# ML estimates for materials that may not exist (not first-principles results)

Formula	Functional	Remark	Formation energy E_f [eV atom⁻¹]
amorphous Si81Co13N6 at 2.227 g/cm³	ML-r²SCAN+rVV10	a learned potential made the glass	0.07
amorphous Bi70La27Zn3 oxide	ML-r²SCAN+rVV10	a learned potential made the glass	-1.94
glassy As31Te62Se7	ML-r²SCAN+rVV10	a learned potential made the glass	0.11
glassy Nb28B59C13 (ρ = 2.961 g/cm³)	ML-r²SCAN+rVV10	a learned potential made the glass	0.06
glassy (ZrO2)0.562(TiO2)0.315(Al2O3)0.124	ML-r²SCAN+rVV10	a learned potential made the glass	-3.47
glassy N73H27 (at.%, ρ = 2.646 g/cm³)	ML-r²SCAN+rVV10	a learned potential made the glass	0.10
melt-quenched amorphous W60Al18B22	ML-DFT-r2SCAN	a learned potential made the glass	0.12
amorphous Hf91Mg9 oxynitride with 41% N	ML-r²SCAN+rVV10	a learned potential made the glass	-2.82
glassy (HfO2)0.916(Nb2O5)0.037(ZrO2)0.032(Al2O3)0.016	ML-r²SCAN+rVV10	a learned potential made the glass	-3.65
amorphous Hf43Mg29Ti28 oxide	ML-r²SCAN+rVV10	a learned potential made the glass	-3.44
glassy (Al2O3)0.443(Y2O3)0.296(HfO2)0.261	ML-r²SCAN+rVV10	a learned potential made the glass	-3.55
glassy (TeO2)0.758(Ta2O5)0.217(B2O3)0.025	ML-r²SCAN+rVV10	a learned potential made the glass	-1.87
amorphous Si47K35Na13As5 oxide	ML-r²SCAN+rVV10	a learned potential made the glass	-2.65
glassy La21Ge6Sb46Te27	ML-r²SCAN+rVV10	a learned potential made the glass	-0.52
amorphous Ge19Ag5Te76	ML-r²SCAN+rVV10	a learned potential made the glass	0.09
melt-quenched amorphous Ni80Ti14B6	ML-DFT-r2SCAN	a learned potential made the glass	-0.15
amorphous Fe96Y4 oxynitride with 37% N	ML-r²SCAN+rVV10	a learned potential made the glass	-1.18
glassy (Ta2O5)0.295(In2O3)0.256(SiO2)0.45	ML-r²SCAN+rVV10	a learned potential made the glass	-2.66
amorphous Y63Co27Si10 oxide	ML-r²SCAN+rVV10	a learned potential made the glass	-3.32
amorphous As17Hf16Te37Se30	ML-r²SCAN+rVV10	a learned potential made the glass	-0.37
glassy Si65N7H28 (at.%, ρ = 1.890 g/cm³)	ML-r²SCAN+rVV10	a learned potential made the glass	0.08
amorphous Sb71B29 oxide	ML-r²SCAN+rVV10	a learned potential made the glass	-1.63
amorphous Hf54Pb22Cu15Mg9 oxide	ML-r²SCAN+rVV10	a learned potential made the glass	-2.96
amorphous N43H30B13Si14 at 2.051 g/cm³	ML-r²SCAN+rVV10	a learned potential made the glass	-0.81
amorphous Ti41Nb35Si17La7 oxynitride with 22% N	ML-r²SCAN+rVV10	a learned potential made the glass	-2.74
glassy (WO3)0.705(Nb2O5)0.156(GeO2)0.139	ML-r²SCAN+rVV10	a learned potential made the glass	-2.29
amorphous In70Zn13Sb9Ga8 oxide	ML-r²SCAN+rVV10	a learned potential made the glass	-1.77
melt-quenched amorphous Ta81B11P8	ML-DFT-r2SCAN	a learned potential made the glass	-0.12
amorphous Si62Ni24Zr8Ti6 oxide	ML-r²SCAN+rVV10	a learned potential made the glass	-2.83
glassy Si67C9N15H9 (at.%, ρ = 2.271 g/cm³)	ML-r²SCAN+rVV10	a learned potential made the glass	-0.04
glassy (SrO)0.497(HfO2)0.444(Sc2O3)0.058	ML-r²SCAN+rVV10	a learned potential made the glass	-3.53
amorphous In59Ag21Zn20 oxide	ML-r²SCAN+rVV10	a learned potential made the glass	-1.53